Values estimated by a neural network for materials that may not exist

| Formula | Space group | Theory | Surface energy [J m⁻²] |
|---|---|---|---|
| tetragonal HfHS(1 0 2) slab | P-4m2 | ML-r²SCAN+rVV10 | 1.22 |